Ga0.5Ge0.18Zn0.16B0.16O1.51 glass by ML-r2SCAN with HSE06's shift (remark: a learned potential made the glass; this method failed a lab check) => optical constant n at 633 nm 1.805
tetragonal Mo4SrO6 (space group P4/mmm, tetragonal) by ML-r2SCAN => reflectivity at the dip 32.2 %
Rb2U3O8(IO3)4 (space group P-1) by ML-r2SCAN shifted to the HSE06 gap => Abbe number V_d 28.6
InSe(0001) [R3m] on ZrO2(001) [P4_2/nmc] by ML-r2SCAN+rVV10 with HSE06 band edges => band offset CBM(InSe) − CBM(ZrO2) -1.47 eV
HgZn(SCN)4 (space group I-4) by ML-HSE06 => estimated smallest direct gap 3.85 eV
monoclinic PuTl2O4 (space group C2/m, monoclinic) by ML-r2SCAN => theoretical density 9.2 g/cm3
rhombohedral Ga2Ca2IrAu5 (space group R3, rhombohedral) by ML-r2SCAN => abs. cross section per particle volume (small sphere in water, 700–1350 nm) 5.08 μm²/μm³
triclinic TlCs2Sb7 (space group P-1, triclinic) by ML-r2SCAN+rVV10 => hole effective mass along c 0.70 m₀